Q: What does ML-r2SCAN+rVV10 give for Ba12Ag3PN5 (space group P4/mmm)?
A: The predicted energy gap is 0.00 eV.

Q: What does ML-r²SCAN give for AlRe$_5$ intermetallic (space group P6/mmm)?
A: The predicted energy gap is 0.00 eV.

Task: estimate the ML-r²SCAN result for Zr$_{32}$N$_{43}$ (zirconium nitride) (space group C2/m).
Answer: predicted energy gap 0.00 eV

Task: estimate the ML-r²SCAN result for C11H8ClN3O (space group P-1).
Answer: predicted energy gap 2.76 eV